Surrogate-model predictions

ML-estimated r2SCAN+rVV10 run on HfTe3(001)/LaRu2(100) junction finished: work of separation = 1.61 J/m²